Output of a DFT surrogate for possibly hypothetical materials (not first-principles results):

crystal & symmetry & theory & result \\
\hline
rhombohedral Ca2Co3O8 & R-3m, rhombohedral & ML-r2SCAN & B_0 152 GPa \\
cubic N6Ti3W(111) surface & Ia-3, cubic & ML-r2SCAN & surface energy per unit area 1.06 J/m² \\
orthorhombic O4PdY6 & Cmcm, orthorhombic & ML-r2SCAN & estimated energy band gap 0.00 eV \\
tetragonal AsYZr & P4/nmm, tetragonal & ML-r2SCAN & B_0 98 GPa \\